# Values estimated by a neural network for materials that may not exist (not calculations)

β-AlIn0.5Ga0.5O3/β-Al1.25In0.5Ga0.25O3, strained to β-Sc2Te3 (010) by an ML model of a dielectric-dependent hybrid with spin–orbit coupling (remark: this method failed a lab check) -> ΔE_c (β-Al1.25In0.5Ga0.25O3 relative to β-AlIn0.5Ga0.5O3) 0.4 eV
amorphous Te77Ca17Sb6 by ML-r²SCAN with HSE06's shift (remark: a learned potential made the glass; this method failed a lab check) -> predicted optical band gap (Tauc) 0.8 eV
Cr2Ni9Ga (space group P-1) by ML-r²SCAN -> Drude plasma frequency 2.3 eV
β-In0.25Ga1.75O3/β-Al0.25In0.5Ga1.25O3, strained to β-Al0.75Ga1.25O3 (−201) by an ML model of a dielectric-dependent hybrid with spin–orbit coupling (remark: this method failed a lab check) -> ΔE_v (β-In0.25Ga1.75O3 relative to β-Al0.25In0.5Ga1.25O3) -0.2 eV
amorphous Ga35Te58Sb7 by ML-r²SCAN+rVV10 (remark: a learned potential made the glass) -> ΔE_form -0.2 eV/atom
K2Sr2LiCaSb3 (space group P4/nmm) by ML-r²SCAN+rVV10 -> shear modulus μ 17 GPa
Hf3Rh5 on InGaP2(110) by ML-r²SCAN with HSE06 band edges (remark: this method failed a lab check) -> Schottky barrier Φ_n 0.8 eV
KSrNbO4 (space group R3), at 300 K by ML-r²SCAN -> κ_L (isotopically pure) 1.4 W/m-K
CoAl(110) on ZrO2(101) (tetragonal zirconia structure) by ML-r²SCAN+rVV10 (remark: this method failed a lab check) -> work of separation 1.4 J/m²
Zr3B6Mo2Ru4 (space group Immm) by ML-r²SCAN -> shear modulus μ 145 GPa
amorphous Si41In32P27 oxide by ML-r²SCAN+rVV10 (remark: a learned potential made the glass) -> gravimetric density 3.6 g/cm3
ScNbInB2Mo(101) surface (space group I4/mmm) by ML-RPBE -> ΔE_ads(CO) at the RPBE level -2.0 eV